Read every value below as a machine-learned estimate of what the stated method would give, not as a calculation or measurement. Some random noise has been added.

Density functional theory with surrogate HSE06 puts the association energy (energy released on pairing, with all species neutral) for a substitutional Ca atom next to an extra N atom between lattice sites in Ge (Fd-3m) at about 1.8 eV.
In this work, the defect-defect binding energy for a single Mn interstitial and interstitial S side by side in cubic BN (remark: all defects neutral) at the surrogate HSE06 level is 4.0 eV.
The entry for the first-neighbour pair formed by interstitial Ru and O at an interstitial site in zinc-blende BAs (remark: all defects neutral) records the surrogate HSE06 defect-pair binding energy as 0.9 eV.
We consider In on the Si sublattice sitting between the TiAl (L10) film and the Si(001) surface (remark: an idealized interface), for which the surrogate r2SCAN interface segregation energy is -1.5 eV.
[surrogate HSE06] The interstitial binding energy (relative to the existing neutral cluster and a distant neutral interstitial, positive if bound) for the defect in germanium made by adding the W interstitial to a complex of one vacancy and one Sn on adjoining lattice sites is about 3.1 eV.
Within surrogate HSE06, the binding energy for a single La atom replacing Hf with vanadium occupying one Hf site as its nearest neighbour in HfO2 (P21/c) (remark: all defects neutral) comes to 5.33 eV.
Based on surrogate r2SCAN, the relaxed separation energy per unit area for the Ba(110)/MgSiN2(100) (β-NaFeO2 structure) interface after the addition of 7.3e14 F atoms per square centimetre (remark: not checked against measurements) is estimated at 1.14 J/m2.
If you need the defect binding energy (pair and separate parts all uncharged, positive means bound) for an interstitial N atom and a single C atom replacing Si on neighbouring sites in silicon, surrogate HSE06 gives about 0.7 eV.
Modelling the Mo/Si(001) heterointerface hosting substitutional Bi (remark: an idealized interface) with surrogate r2SCAN, one finds that the segregation energy (final minus initial energy as the dopant leaves the semiconductor interior for the best interface site) is -0.7 eV.
[surrogate r2SCAN+rVV10] The work of separation (relaxed, with the impurity staying on whichever surface gives the lower energy) for an interface holding 13.5 atoms/nm² of Cl between Ir(111) and CaWO4(001) (scheelite structure) (remark: this method failed a lab check: a work of adhesion's change between two substrates) is 0.3 J/m2.
Turning to the 1NN complex of an interstitial Zn atom with substitutional C on the Si site in SiGe (F-43m), the surrogate HSE06 defect-pair binding energy (all species neutral, positive for attraction) amounts to 1.0 eV.
The entry for a layer of Cr(110) on a substrate of Ta-ended tungsten carbide-type TaN(0001) with 4.0e14 atoms/cm² of B sandwiched between them (remark: this method has passed no lab check, and failed one on pairs that react) records the surrogate r2SCAN+rVV10 film-substrate work of separation (including relaxation, with the impurity remaining on the surface where it is more stable) as 5.3 J/m2.
When one Sc atom in place of a host Si atom with an extra Au atom between lattice sites as its nearest neighbour in SiGe is treated with surrogate HSE06, the defect-pair binding energy (all species neutral, positive for attraction) is 2.2 eV.
